| Crystal | Symmetry | System | Theory | Remark | Result |
|---|---|---|---|---|---|
| CaZr3Ti3Mn8Ir3 | P4/nbm | - | ML-r²SCAN | - | Drude plasma frequency 2.04 eV |
| 6H-SiC (0001) contacted by V5Si3 | - | - | ML-r²SCAN | - | areal energy density of the interface 2.70 J/m^2 |
| NbSe2/1L MoSSe (S side down) junction | - | - | ML-r2SCAN+rVV10 with HSE06 band edges | this method failed a lab check | Schottky barrier Φn 1.18 eV |
| cuprite Cu2O (110)/hexagonal CrSi2 (10-10) interface | - | - | ML-r2SCAN+rVV10 with HSE06 band edges | - | band offset VBM(Cu2O) − VBM(CrSi2) -0.88 eV |
| Sb (01-12)/1L ZrSe2 junction | - | - | ML-r2SCAN+rVV10 with HSE06 band edges | this method failed a lab check | Schottky barrier Φn 0.23 eV |
| Ta3Nb2In | C2/m | (131) slab | ML-r²SCAN | - | surface energy γ 2.11 J/m^2 |
| cubic BaZrO3 (110)/orthorhombic KNbO3 (010) interface, fit 2 | - | - | ML-r2SCAN+rVV10 with HSE06 band edges | - | band offset VBM(BaZrO3) − VBM(KNbO3) 0.05 eV |
| amorphous C43Si36Te21 oxide | - | - | ML-r2SCAN+rVV10 | a learned potential made the glass | E_form -2.15 eV/atom |
| EuW6S8 | R-3 | - | ML-HSE06 | - | estimated band gap 0.00 eV |
| a-Y0.6Zr0.4O1.504N0.131 | - | - | ML-r2SCAN+rVV10 | a learned potential made the glass | Young's modulus (Y) 122 GPa |
| fcc Sc | - | Si at infinite dilution | ML-r²SCAN | - | ΔH_sol (elemental solute reference) -1.42 eV |
| Sc4CO4 | Cmc21 | O-site vacancy | ML-r2SCAN with HSE06 band edges | further charges may be stable | (0/−) CTL above the VBM 2.24 eV |